Machine-learning estimates, not calculations

## TiAl (101) coating on B-terminated Ta₂B (001)
ML-predicted r²SCAN+rVV10 results
remark: this method has passed no lab check, and failed one on pairs that react
interfacial work of separation: 4.39 J/m2

## C2/m TiO(20-1) on Fm-3m RbCl(100)
ML-predicted r²SCAN+rVV10 results
remark: this method failed a lab check: work of separation
interfacial work of separation: 0.49 J/m2

## fluorite-type HgF₂ (111) on fluorite ThO₂ (111)
ML-predicted r²SCAN+rVV10 results
interfacial work of separation: 1.9 J/m2

## L12 CuAu₃ (100) on sillenite Bi₁₂GeO₂₀ (110)
ML-predicted r²SCAN+rVV10 results
remark: this method failed a lab check: work of separation
interfacial work of separation: 0.97 J/m2